## GaSeBr (Pnnm), interstitial Se
ML-r²SCAN+rVV10 with HSE06 band edges results
remark: further charges may be stable
transition level above valence band (+1/0): 0.80 eV

## CaGeTe2 (R-3m)
ML-G0W0 with spin-orbit coupling results
predicted band gap: 1.73 eV

## YSbSe3 (Pnma)
ML-r²SCAN+rVV10 results
hole mass: 0.96 m_e

## Cr3AsS2O12 (C2/c)
ML-r²SCAN+U results
formation energy: -1.83 eV per atom

## amorphous Si89Sr6Ti5 oxide
an ML model of a learned potential results
density: 2.32 g/cm³

## Pt2Ge/gallium arsenide (110) interface
ML-r2SCAN results
interface energy: 0.46 J/m²

## InxGa1−xAs (x = 0.875)/InP1−xSbx (x = 0.3125) heterojunction, (001) orientation, at the in-plane lattice constant of In0.875Al0.125As
ML-HSE06 + SOC results
remark: this method failed a lab check
hole barrier from the first layer into the second: -0.16 eV

## crystalline beryllium/amorphous zirconia
ML-r2SCAN results
remark: a learned potential made the glass
unrelaxed work of separation: 2.25 J/m²

## amorphous S49As41Ga10
ML-r²SCAN+D3 results
remark: a learned potential made the glass
formation energy: -0.17 eV/atom

## (210) NaBe2YO4 surface (Pnma)
ML-r2SCAN results
ionization energy: 5.38 eV

## (10-2) Ti19P5 surface (P2/m)
ML-r2SCAN results
work function: 3.65 eV

## (110) zinc-blende AlN surface, from the bulk band edges
ML-HSE06 results
ionization energy: 6.89 eV

## Cs2AgTlF6 (P21/c)
ML-HSE06 results
remark: without LO-TO splitting
highest zone-center phonon: 457 cm⁻¹

## Hf5Sn3/diamond (111) interface
ML-r2SCAN results
interface energy: 2.79 J/m²

## Cs4Al2Te3Se2 (I-4m2)
ML-DD-r²SCANH with spin-orbit coupling results
predicted band gap: 3.57 eV

## (10-1) MgZn3Hg4Te8 surface (Pm), from the bulk band edges
ML-HSE06 results
ionization energy: 5.44 eV

## rock-salt NaI, at 300 kelvin
ML-r²SCAN+rVV10 results
isotopically pure lattice thermal conductivity: 2.05 W/(m K)

## amorphous Te55Ge32S9Si4
ML-HSE06 results
remark: a learned potential made the glass
predicted gap without tail states: 1.37 eV

## InGaO3 (C2/c), Ga and O on each other's sites, charge: 0
ML-r2SCAN results
energy to exchange two nearby atoms: 9.71 eV

## (10-10) KCdZnTe3 surface (P-3m1)
ML-r²SCAN+rVV10 results
surface energy: 0.28 J/m²

## LaRh3 (Pm-3m), La–Rh antisite pair, charge: 0
ML-r2SCAN results
energy to exchange two nearby atoms: 2.48 eV

## Y3Sc3Al4W3O24 (P-1)
ML-r2SCAN results
bulk modulus: 189 GPa

## Cd4Al6O12Se (I-43m), at 300 K
ML-r2SCAN results
isotopically pure lattice thermal conductivity: 7.8 W/(m K)

## cubic TbNiSb (100)/cubic CsHgF3 (100) heterointerface
ML-r²SCAN+rVV10 with HSE06 band edges results
remark: 4f levels left out
valence offset (film less substrate): 2.43 eV

## CoCu3 (Pm-3m)
ML-r2SCAN results
mean linear thermal expansion at 300 K: 13.9 ppm/K

## Nb4AlV7In4 (Pm)
ML-r2SCAN results
phonon-limited resistivity at 300 K: 151 μΩ cm

## (20-3) Th4Sn3N2 surface (C2/m)
ML-r²SCAN+rVV10 results
work function: 3.70 eV

## Ta2NiP (Amm2)
ML-r2SCAN results
formation energy: -0.71 eV per atom

## K2VF5·H2O (C2/c)
ML-r²SCAN+U results
electron effective mass: 33 electron masses

## SrLa2O4 (Fd-3m)
ML-r²SCAN+rVV10 results
formation energy: -3.49 eV per atom

## Ca5Al2As6 (Pbam), temperature: 300
ML-r²SCAN+rVV10 results
mean lattice thermal conductivity with one isotope of each element at 300 K by the Boltzmann equation in r2SCAN: 3.3 W/(m K)

## N11H4O3S2 (P21)
ML-r²SCAN+rVV10 results
electron effective mass: 20.6 electron masses